Machine-learning estimates, not calculations

[ML-predicted HSE06] 2H-MoS2, Mo-site Na neighboring Mo-site Li (remark: shallow levels aren't counted): ε(0/−) − E_v = 0.06 eV
[ML-HSE06] monoclinic HfO2 in No. 14, N interstitial neighboring Hf-site Fe (remark: shallow levels aren't counted): ε(0/−) − E_v = 2.74 eV
[ML-HSE06] 2H-WSe2 in P63/mmc, P on Se's site next to interstitial Ni (remark: shallow levels aren't counted): ε(0/−) − E_v = 1.19 eV
[ML-HSE06] Si, substitutional Pt atom neighboring a substitutional Ag atom (remark: shallow levels aren't counted): ε(0/−) − E_v = 0.62 eV